Surrogate-model predictions for known or invented materials (not calculations)

compound & theory & remark & predicted Tauc-plot optical bandgap [eV] \\
\hline
amorphous Al–Hf–O–N (22.8 at.% Al, 18.6 at.% Hf, 32.8 at.% O and 25.8 at.% N) & ML-r2SCAN with HSE06's shift & a learned potential made the glass; this method failed a lab check & 3.82 \\